Surrogate-model predictions

With estimated r2SCAN+rVV10, we obtain for NiSi$_{2}$(111) grown on Mo$_{2}$N(101) an ideal work of separation of 3.92 J m⁻². Calculations on P6/mmm LaZn5(0001) on Pnma Cr3C(010) with estimated r2SCAN+rVV10 yield an ideal work of separation of 4.37 J m⁻². Calculations on Pnma NiSi(011) on Pca21 HfO2(100) with estimated r2SCAN+rVV10 (remark: this method failed a lab check: work of separation) yield an ideal work of separation of 1.53 J m⁻². With estimated r2SCAN+rVV10, we obtain for NiSb$_{2}$(010) grown on K$_{2}$Se$_{3}$(010) (remark: this method failed a lab check: work of separation) an ideal work of separation of 0.46 J m⁻².